Approximate values: calculated results with some random noise added.

If you need the ideal work of separation for an orthorhombic Sr<sub>2</sub>Si (100)/tetragonal InGaSb<sub>2</sub> (100) [zincblende (110)] stack, approximate r2SCAN+rVV10 gives about 0.7 J/m^2.
With approximate r2SCAN+rVV10, the ideal work of separation for a hexagonal Ta<sub>2</sub>GaC (0001)/cubic YPt<sub>3</sub> (111) stack is about 4.54 J/m^2.
The short answer is that the approximate r2SCAN+rVV10 ideal work of separation for a SnSe (010) [Cmcm]/orthorhombic YF<sub>3</sub> (010) stack is 0.30 J/m^2.
The table lists the approximate r2SCAN+rVV10 ideal work of separation for a CsCl-type NdZn (111)/bct Pa (101) stack as about 3.1 J/m^2.
For the ideal work of separation of a half-Heusler YNiSb (100)/chalcopyrite CuAlTe<sub>2</sub> (001) stack, approximate r2SCAN+rVV10 yields 1.12 J/m^2.
Approximate r2SCAN+rVV10 ideal work of separation for an orthorhombic SrH<sub>2</sub> (011)/cubic PbS (100) stack: 0.91 J/m^2.
Approximate r2SCAN+rVV10 ideal work of separation for a tetragonal NbTe<sub>4</sub> (100)/hexagonal Cr<sub>2</sub>AlC (0001) stack: 2.24 J/m^2.
If approximate r2SCAN+rVV10 is used for a rhombohedral PdCoO<sub>2</sub> (01-12)/tetragonal Sr<sub>2</sub>Nb<sub>5</sub>O<sub>9</sub> (001) stack, the resulting ideal work of separation is 2.0 J/m^2.
If you need the ideal work of separation for a cubic MgS (100)/cubic HfO<sub>2</sub> (111) stack, approximate r2SCAN+rVV10 gives 0.53 J/m^2.
For reference, the approximate r2SCAN+rVV10 ideal work of separation for P63mc ZnO(11-20) on P-4m2 AlInP2(112) [zincblende (110)] is 1.43 J/m^2.
If approximate r2SCAN+rVV10 is used for P42/mnm TiO2(100) on R-3m Ba2PCl(10-14), the resulting ideal work of separation is about 1.2 J/m^2.
Turning to a trigonal SiO<sub>2</sub> (10-10)/orthorhombic SrSi<sub>6</sub>N<sub>8</sub> (010) stack, the approximate r2SCAN+rVV10 ideal work of separation amounts to about 3.78 J/m^2.
Here the ideal work of separation for an orthorhombic TiGe<sub>2</sub> (010)/cubic SrS (100) stack (remark: this method failed a lab check: work of separation) is given by approximate r2SCAN+rVV10 as about 0.86 J/m^2.
